Estimated by a model fitted to DFT

h-BN (P6₃/mmc), complex of interstitial Ni and Ta replacing B by estimated hybrid DFT (HSE06) -> complex binding energy for Ta_B′′ + Niᵢ× ⇌ (Ta_B–Niᵢ)′′ (isolated defects minus complex) 2.2 eV
HfZrO₄ (Pc), complex of a Zr vacancy defect and Sr replacing Hf, ordered mixed crystal by ML-estimated hybrid DFT (HSE06) -> complex binding energy for Sr_Hf′′ + Vac_Zr′′′′ ⇌ (Sr_Hf–Vac_Zr)′′′′′′ (isolated defects minus complex) -0.68 eV
monoclinic ZrO₂, complex of interstitial Be and La replacing Zr by ML-hybrid DFT (HSE06) (remark: shallow levels aren't counted) -> E(+/−) - E_VBM 4.43 eV
La2O3 (P-3m1), Te migration by the interstitial mechanism, hexagonal, charge 0 by ML-DFT (r2SCAN) -> migration barrier 0.7 eV
cubic Sc₂O₃ (Ia3̄), complex of interstitial O and interstitial Fe by ML-hybrid DFT (HSE06) -> complex binding energy for Feᵢ• + Oᵢ′′ ⇌ (Feᵢ–Oᵢ)′ (isolated defects minus complex) 0.84 eV
monoclinic HfO₂ (P2₁/c), complex of interstitial H and Mn replacing Hf by ML-hybrid DFT (HSE06) (remark: shallow levels aren't counted) -> E_CBM - E(3−/4−) 0.36 eV
4H-SiC, complex of W replacing Si and As replacing Si by estimated hybrid DFT (HSE06) -> complex binding energy for As_Si• + W_Si′ ⇌ (As_Si–W_Si)× (isolated defects minus complex) 0.51 eV
alpha-quartz SiO₂, complex of Zn replacing Si and B replacing Si by estimated hybrid DFT (HSE06) (remark: shallow levels aren't counted) -> E(−/2−) - E_VBM 3.15 eV
wurtzite ZnO (P63mc), Si on Zn's site next to interstitial Cu by ML-estimated hybrid DFT (HSE06) -> complex binding energy for p-type limit, EF = Ev (isolated defects minus complex) -1.94 eV
diamond cubic Si (Fd3̄m), complex of interstitial Cr and substitutional S by estimated hybrid DFT (HSE06) -> complex binding energy for neutral defects (isolated defects minus complex) 1.4 eV
zinc-blende ZnS (F-43m), Li on Zn's site next to interstitial Be by surrogate hybrid DFT (HSE06) -> complex binding energy for p-type limit, EF = Ev (isolated defects minus complex) 1.46 eV
β-Si₃N₄ (P6₃/m), diffusion of interstitial Pd, q = +1 by ML-estimated DFT (r2SCAN) -> migration barrier 0.28 eV
monoclinic Ga₂O₃, complex of F replacing O and Ag replacing Ga by ML-hybrid DFT (HSE06) (remark: shallow levels aren't counted) -> E(+/0) - E_VBM 1.01 eV
alpha-Al₂O₃ (R3̄c), complex of interstitial C and F replacing O by ML-predicted hybrid DFT (HSE06) -> complex binding energy for F_O• + Cᵢ′′ ⇌ (F_O–Cᵢ)′ (isolated defects minus complex) 1.89 eV
cubic BAs (F4̄3m), complex of interstitial Cr and Ti replacing B by ML-estimated hybrid DFT (HSE06) (remark: shallow levels aren't counted) -> E(2+/+) - E_VBM 0.23 eV
wurtzite GaN, complex of Re replacing Ga and As replacing Ga by surrogate hybrid DFT (HSE06) (remark: shallow levels aren't counted) -> E(0/−) - E_VBM 3.05 eV